Values estimated by a neural network for possibly hypothetical materials (not calculations):

We ran ML-r2SCAN+rVV10 on BaGa2Te2S2 (Cccm, #66) and found that its F_vib including zero-point energy at 600 K is -189 meV/atom.